These calculated values have been blurred a little, so none is exact

approximate HSE06 gives the H–C complex (Hᵢ–C_O) in polar orthorhombic hafnium oxide in Pca2₁, #29 a binding energy (positive if they attract) (between neutral defects) of 3.86 eV.